Machine-learning estimates for known or invented materials (not first-principles results).

compound & symmetry & case & method & remark & result \\
\hline
K2GeSe3 & P-1 & Al_Ge & ML-HSE06 & further charges may be stable & transition level above valence band (0/-1) 1.0 eV \\
CdZn4Se4S & I-4 & - & ML-r2SCAN+rVV10 & - & formation energy -0.8 eV per atom \\
C16H22CdBr4O8 & P-1 & - & ML-r2SCAN+rVV10 & - & bulk modulus 15 GPa \\
melt-quenched amorphous Si0.62Sc0.38O1.81 & - & - & ML-r2SCAN & a learned potential made the glass & estimated gap with tail states 4.3 eV \\
La4O4TeSe & P-3m1 & F_Se & an ML model of the study of a defect (r2SCAN, against HSE06's band edges) & further charges may be stable & defect's formation energy in mid-gap, under the growth that favours it -0.2 eV \\
Ca3Mn4Al7 & C2/m & - & ML-r2SCAN & - & estimated band gap 0.0 eV \\
Zr2NbRu5Ge2 & P4/mbm & - & ML-r2SCAN & - & formation energy -0.6 eV per atom \\
Ca2SbN3 & C2/c & - & ML-r2SCAN & - & bulk modulus 112 GPa \\
LiTaOsGe & R3 & - & ML-HSE06 & - & estimated band gap 1.3 eV \\
MnCo2(AsO4)2 & P-1 & - & ML-r2SCAN+U and HSE06 & - & static dielectric constant 8 \\
amorphous Hf58Al31Ni11 oxide & - & - & ML-r2SCAN & a learned potential made the glass & static dielectric constant 16 \\
N-terminated diamond(111)–Sc5Si3 interface & - & - & ML-r2SCAN & - & interface energy 3.8 J/m² \\
In0.125Ga0.875As0.6875P0.3125/AlAsSb (Sb fraction 0.125), (110) orientation, at the in-plane lattice constant of GaAs & - & - & ML-HSE06 with spin–orbit coupling & this method failed a lab check & hole barrier from the first layer into the second 0.2 eV \\
PdV2O6 & P-1 & - & ML-r2SCAN+U & - & mean electron effective mass 2.6 electron masses \\
LaFe7Ti6O24 & P1 & - & ML-HSE06 & - & static dielectric constant 34 \\
FeMo(AsO4)3 & Im-3m & - & ML-r2SCAN & - & shear modulus 54 GPa \\
RhCu3Si & R3m & - & ML-r2SCAN & - & shear modulus 50 GPa \\
ZnCdSe (Zn fraction 0.6875)/ZnSeTe (Te fraction 0.25), (001) orientation, at the in-plane lattice constant of GaAs & - & - & ML-HSE06 with spin–orbit coupling & this method failed a lab check & electron barrier from the first layer into the second 0.4 eV \\
bismuth(III) oxide(12-31) & P32 & from the bulk band edges & ML-r2SCAN & - & ionization potential 5.4 eV \\
K6Mg2O5 & P42/mnm & - & ML-r2SCAN+U and HSE06 & - & electronic permittivity 2.7 \\
LaAlO3/CaSnO3 on PbZr0.75Sn0.25O3(001) & - & - & an ML model of a dielectric-dependent hybrid with spin–orbit coupling & this method failed a lab check & electron barrier from the first layer into the second -1.3 eV \\
silver tetrachloroaluminate(100) & I-4 & - & ML-r2SCAN & - & ionization potential 7.7 eV \\
amorphous As45S55 & - & - & ML-r2SCAN+D3 & a learned potential made the glass & estimated gap without tail states 2.0 eV \\
interface between Al3Sc(111) and Sc2O3(110) (bixbyite structure) & - & - & ML-r2SCAN+rVV10 & this method failed a lab check & work of separation 1.1 J/m² \\
BiCoSe & P213 & (100) surface & ML-RPBE & - & adsorption energy of CH3 by RPBE 0.9 eV \\
InAlSb (In fraction 0.1875)/In0.9375Al0.0625As0.3125P0.6875, (001) orientation, at the in-plane lattice constant of InP & - & - & ML-HSE06 with spin–orbit coupling & this method failed a lab check & electron barrier from the first layer into the second -0.6 eV \\
CaTi2Te5 & P2/c & interchange of one Te atom and one Ti atom, charge: 0 & ML-r2SCAN+rVV10 & - & energy to exchange two nearby atoms 3.5 eV \\
CaNi4Zn8 & I4/mmm & - & ML-r2SCAN & - & plasma frequency 5.2 eV \\
tin ditelluride & C2/c & - & ML-r2SCAN+rVV10 & - & plasma frequency 1.2 eV \\
Hf8Ga9Sb3 & P-62m & neutral Hf vacancy, Hf-rich & ML-r2SCAN & - & formation energy 1.2 eV \\
Sr12Ca3SnS16 & P21 & (001) surface, from the bulk band edges & ML-r2SCAN+rVV10 & - & ionization potential 4.1 eV \\
LiKI2 & I-42d & (110) surface & ML-r2SCAN+rVV10 & - & ionization potential 6.2 eV \\